Estimated by a model fitted to DFT

ordered Hf0.5Zr0.5O2 (space group Pc), Ti-Fe pair (Ti_Zr–Fe_Hf), an ordered alloy
functional: ML-HSE06
binding energy E_b (positive means attraction) for neutral defects: 0.17 eV

zinc-blende GaP, Si-Br pair (Si_Ga–Br_P)
functional: ML-HSE06
remark: shallow levels aren't counted
triple donor level (+3/+2) above E_v: 0.96 eV

zinc-blende SiC, N-Be pair (N_C–Be_Si)
functional: ML-HSE06
binding energy E_b (positive means attraction) for (Be_Si–N_C)⁻¹ from Be_Si⁻² + N_C⁺¹: 1.79 eV

anatase TiO2 (space group I41/amd), In on Ti's site next to Te on O's site
functional: surrogate HSE06
remark: shallow levels aren't counted
transition level (+7/+5) above E_v: 1.04 eV

zinc-blende CdTe (space group F-43m), Ta on Cd's site next to interstitial H
functional: estimated HSE06
binding energy E_b (positive means attraction) for (Ta_Cd–H_i)⁰ from Ta_Cd⁺¹ + H_i⁻¹: 0.66 eV

monoclinic ZrO2 (space group P2_1/c), S-Cl pair (S_O–Cl_O)
functional: ML-predicted HSE06
remark: shallow levels aren't counted
transition level (+7/+5) above E_v: 0.83 eV

diamond-cubic Ge, O-Fe pair (O_i–Fe_i)
functional: ML-predicted HSE06
binding energy E_b (positive means attraction) for E_F at midgap: 0.41 eV

wurtzite ZnO (space group P63mc), Al on Zn's site next to interstitial Cr
functional: ML-HSE06
remark: shallow levels aren't counted
transition level (+4/+3) above E_v: 0.13 eV

wurtzite GaN (space group P6_3mc), Fe-Cu pair (Fe_i–Cu_Ga)
functional: ML-predicted HSE06
remark: shallow levels aren't counted
donor level (+1/0) above E_v: 1.21 eV

HfO2 (space group Pca2_1), H-Te pair (H_i–Te_O)
functional: ML-HSE06
binding energy E_b (positive means attraction) for E_F at the CBM: 0.57 eV

InGaZnO4 (space group P2/m), P-Cd pair (P_Ga–Cd_Zn), an ordered alloy
functional: ML-estimated HSE06
binding energy E_b (positive means attraction) for neutral defects: 0.2 eV

zinc-blende AlAs (space group F-43m), interstitial H next to interstitial N
functional: ML-estimated HSE06
binding energy E_b (positive means attraction) for (H_i–N_i)⁰ from H_i⁺¹ + N_i⁻¹: 1.78 eV

β-Ga2O3 (space group C2/m), I on O's site next to interstitial C
functional: ML-estimated HSE06
binding energy E_b (positive means attraction) for neutral defects: 0.1 eV

tetragonal SrTiO3 (space group I4/mcm), Te-La pair (Te_O–La_Sr)
functional: ML-predicted HSE06
remark: shallow levels aren't counted
transition level (+7/+5) above E_v: 0.72 eV

zinc-blende ZnSe (space group F-43m, No. 216), complex of boron substituting for zinc and iodine substituting for selenium
functional: ML-estimated HSE06
binding energy E_b (positive means attraction) for (B_Zn–I_Se)⁺² from B_Zn⁺¹ + I_Se⁺¹: -0.31 eV

2H-WSe2, Mo-Be pair (Mo_W–Be_W)
functional: ML-estimated HSE06
binding energy E_b (positive means attraction) for (Be_W–Mo_W)⁰ from Be_W⁰ + Mo_W⁰: 0.06 eV